Machine-learning estimates, not calculations

We ran estimated r²SCAN+rVV10 on Pm-3m Ti3AlN(110) on Pm-3m BaMoO3(110) and found that its work of interfacial separation is 3.3 J m-2.

We ran estimated r²SCAN+rVV10 on a film of TaP(103) on BaMoO4(112) (remark: this method failed a lab check: work of separation) and found that its work of interfacial separation is 0.7 J m-2.

We ran estimated r²SCAN+rVV10 on a film of SrHfO3(001) on cubic GeTe(110) and found that its work of interfacial separation is 1.1 J m-2.

When a film of Pd3B(110) on OsSb2(101) is calculated with estimated r²SCAN+rVV10 (remark: this method failed a lab check: work of separation), the work of interfacial separation is 2.7 J m-2.

When a film of Ta2C(10-10) on As(0001) is calculated with estimated r²SCAN+rVV10, the work of interfacial separation is 3.2 J m-2.

We ran estimated r²SCAN+rVV10 on a film of TiSe2(0001) on TaTe4(110) and found that its work of interfacial separation is 0.2 J m-2.

We ran estimated r²SCAN+rVV10 on a film of VP(10-10) on Mo(110) and found that its work of interfacial separation is 4 J m-2.

We ran estimated r²SCAN+rVV10 on a film of Sc5Ge3(10-11) on Be(0001) and found that its work of interfacial separation is 2.3 J m-2.

When a film of Mn5Ge3(10-10) on CoGa(110) is calculated with estimated r²SCAN+rVV10, the work of interfacial separation is 2.9 J m-2.

We ran estimated r²SCAN+rVV10 on a film of LaNi2(110) on Ti2AlC(0001) and found that its work of interfacial separation is 3.6 J m-2.

We ran estimated r²SCAN+rVV10 on a film of ilmenite-type CaSnO3(10-14) on Li2S(110) and found that its work of interfacial separation is 1.3 J m-2.

When a film of RbBr(100) on NaCl(100) is calculated with estimated r²SCAN+rVV10, the work of interfacial separation is 0.2 J m-2.